Estimates, from a fitted model

Columns: ML-estimated Knoop hardness [gigapascals]; ML-estimated total thermal conductivity [W/(m K)]
MnGaCe is 4.2 2.9
Rh0.23Os0.77 (space group P6_3/mmc) is 5.8 80
Dy2.41CoMg2.59 is 2.3 9
MgSiSb2 (space group Pna2_1) is 4.1 9
Re2NO2 is 17 19
Sc2InN3 is 13 7.9
B4Mn2Mo (space group Immm) is 17 31
Fe0.1Mg0.9SiN2Yb0.02O0.03 is 17 13
NdCoB4 is 19 16
Ta2V1.73Si2.27 is 15 15
MnCrNiZn is 3.6 13
TmPt2Ge2 is 4.0 15
OsF4 (space group Pbca) is 3.5 3.2
ScRh3B0.51C0.49 is 8 20
Ba0.77Ho0.23Ge3Pt is 4.6 13
Zr6Fe7 is 7.2 15